Output of a DFT surrogate for real and hypothetical materials

ML-r²SCAN+U run on La2HfCeO6 (P21/c) finished: F_vib including zero-point energy at 600 K = -97 meV/atom
ML-r²SCAN run on NiPdTeO6 (C2/c) finished: F_vib including zero-point energy at 600 K = -22 meV/atom
ML-r²SCAN+U run on Sc6Ca2O13 (C2/m) finished: F_vib including zero-point energy at 600 K = -35 meV/atom
ML-r²SCAN+U run on MgCaF4 (I41md) finished: F_vib including zero-point energy at 600 K = -74 meV/atom